# Machine-learning estimates for real and hypothetical materials (not first-principles results)

With ML-DD-RSH-CAM with spin-orbit coupling, we obtain for CdCu$_{2}$SiTeSe$_{3}$ [Cm, #8] a predicted electronic band gap of 1.62 eV.